formula, space group, case, functional, formation energy of a close antisite pair [eV]
lithium technetium chloride Li₂TcCl₆, "P3̄1m, no. 162", "Li_Tc–Tc_Li double antisite, charge: 0", ML-r²SCAN, 2.43